Estimates, from a fitted model

# ML-estimated fundamental gap [eV]; ML-estimated Debye temperature [K]; ML-estimated polycrystalline shear modulus [gigapascals]
ZnSn<sub>0.97</sub>Si<sub>0.03</sub>P<sub>2</sub> = 1.64 364 41.2
Na<sub>0.43</sub>K<sub>0.57</sub>Ag<sub>2</sub>PS<sub>4</sub> = 2.89 227 14.8
Ag<sub>3</sub>SeI<sub>0.8</sub>Br<sub>0.2</sub>O<sub>4</sub> = 2.44 158 10.5
YPb<sub>6</sub>ClO<sub>7</sub> = 2.73 183 18.7
Bi<sub>3</sub>EuTeO<sub>9</sub> = 2.66 295 45.7
Ge<sub>0.8</sub>P<sub>0.2</sub> = 0.63 320 37.8
cesium titanium tungsten oxide (CsTi<sub>0.42</sub>W<sub>1.58</sub>O<sub>6</sub>) = 3.37 298 37.9
K<sub>2</sub>Ba<sub>2</sub>CoSe<sub>2</sub>O<sub>2</sub> = 1.84 197 19.0
CdGeAg<sub>2</sub>O<sub>4</sub> = 1.90 198 13.5
Sc3Cu2GeS8 (R-3m) = 1.44 343 35.0
CsSO<sub>3</sub>Cl = 7.12 171 6.3
Fe<sub>5</sub>Sb<sub>3</sub>S<sub>12</sub> = 0.76 267 21.3
Si<sub>0.97</sub>Ge<sub>0.03</sub>SbTe<sub>3</sub> (R-3) = 0.56 178 14.3